Estimates, from a fitted model

Columns: ML-estimated transverse speed of sound [km/s]; ML-estimated formation enthalpy [eV per atom]; ML-estimated atomic volume [Å³/atom]; ML-estimated bulk modulus [gigapascals]
AlAs₀.₇₁Sb₀.₂₉, 3.1 -0.49 24.3 70
Rb₂SrCoTeS₂, 1.8 -1.4 30.9 25.9
HgSb (Pbca, no. 61), 1.4 0.02 28.2 42.5
KScSnS₄, 2.3 -1.4 25.5 31.7
Na₃DySb₂, 2.2 -0.74 27.4 33.4
NGe, 3.5 -0.18 13.80 84
LaO₄, 2.5 -2.0 13.67 87
Fe₃.₀₂Ni₀.₉Co₀.₁Rh₀.₀₆P₁.₉₂, 3.4 -0.48 11.56 171
IrCo₄Ge₃, 2.7 -0.24 12.54 195
Sc₅Sb₄Se, 2.8 -1.3 24.2 66
Rb₀.₉₅K₀.₀₅I, 1.2 -1.7 49.1 11.3
Y₃InC₃, 3.2 -0.53 18.22 93
Ba₀.₉₂Sb₈.₆₃Ni₄O₃.₃₇ (Im3̄, no. 204), 2.4 -0.71 19.63 90
NbAl, 3.7 -0.39 16.76 152
Mg₃Ge₃Bi₂O₁₂, 2.8 -2.1 12.92 85
K₀.₆Ag₀.₄InTe₂, 1.4 -0.59 34.1 20.0
La₀.₄Gd₀.₆, 1.6 -0.07 34.7 31.6
HfTe, 2.4 -0.80 22.9 107
La₀.₉Pr₀.₁F₃, 2.6 -4.4 13.89 94
Co₃Sn₁.₅Ce₀.₅S₂ (R3̄m, no. 166), 2.9 -0.61 15.91 109
Tm₂Zn₂O₅, 2.8 -3.0 12.71 146
Ni₀.₂Ir₀.₈, 3.0 0.03 13.60 314
BeSiAsP, 4.4 -0.39 17.58 97
Ba₃MgS₅, 2.4 -2.1 27.2 45.6